Estimated by a model fitted to DFT

We ran ML-predicted r²SCAN+rVV10 on Pbcn FeAl3Si2(001) on P-3m1 Ag2F(10-10) and found that its work of separation is 3.05 J m⁻².

We ran ML-predicted r²SCAN+rVV10 on Fm-3m LaTe(100) on Pm-3m FeNi3(110) and found that its work of separation is 2.16 J m⁻².

When a Fm3̄m TaC(100)/I4₁md NbP(101) junction is calculated with ML-predicted r²SCAN+rVV10, the work of separation is 2.18 J m⁻².

We ran ML-predicted r²SCAN+rVV10 on Zr(0001)/Mo-terminated Mo₃Si(001) (A15 structure) (remark: this method has passed no lab check, and failed one on pairs that react) and found that its work of separation is 4.1 J m⁻².